Compound; Symmetry; Method; Product of resistivity and mean free path [×10⁻¹⁶ Ω m²]
tetragonal Au2In8Ir; P4_1; ML-DFT-r2SCAN; 18